Machine-learning estimates, not calculations

ML-predicted r²SCAN predicts that v_C-mediated W_C diffusion in 4H-silicon carbide in P6_3mc, no. 186 (q=+1) has a migration barrier of 5.02 eV.

ML-HSE gives a Nb-on-In substitution paired with a C-on-P substitution in indium phosphide an E_bind for neutral pair from neutral constituents (isolated defects minus complex) of 1.47 eV.